Estimates from a network trained on simulations.

formula & space group & case & theory & remark & result \\
\hline
Yb3Ge5 on diamond(110) & - & - & ML-r²SCAN & - & energy per unit interface area 4.33 J m⁻² \\
GdBi$_7$MnMg$_7$Te$_{20}$ & Cm, monoclinic & - & ML-r2SCAN+rVV10 & - & estimated band gap E$_g$ 1.16 eV \\
Tl$_2$NiGeO$_5$ & P-1, triclinic & interchange of one Tl atom and one Ni atom, charge: 0 & ML-r2SCAN+U & - & formation energy of a close antisite pair 1.38 eV \\
Ir$_3$Sb & Pm-3m, cubic & - & ML-r²SCAN & - & estimated band gap E$_g$ 0.00 eV \\
monolayer WS2 on Cu(110) & - & - & ML-r2SCAN+rVV10 & - & unrelaxed work of separation W$_{sep}$ 0.97 J m⁻² \\
Lu2SiO5 & C2/c & Zr on Lu's site & ML-r2SCAN with HSE06 band edges & further charges may be stable & transition level ε(0/-1) measured from the VBM 6.18 eV \\
Mn$_{10}$NbP$_6$C$_2$ & Cmc2$_1$, orthorhombic & - & ML-r²SCAN & - & E$_f$ -0.46 eV atom⁻¹ \\
TlNa(SO$_4$)$_2$ & C2/m, monoclinic & - & ML-HSE06 & - & electronic part of the relative permittivity (ε$_{el}$) 2.70 \\